# Approximate values from a learned model for possibly hypothetical materials (not simulated directly)

At the ML-r2SCAN with HSE06 band edges level, a substitutional B impurity in cubic diamond (carbon) (in the growth that favours it most) (remark: further charges may be stable) shows a formation energy with Fermi level in mid gap of 0.93 eV.